Estimated by a model fitted to DFT

I41md NbAs(001) on Fm-3m LiCl(100)
functional: ML-r²SCAN+rVV10
remark: this method failed a lab check: work of separation
work of separation: 1.01 J/m²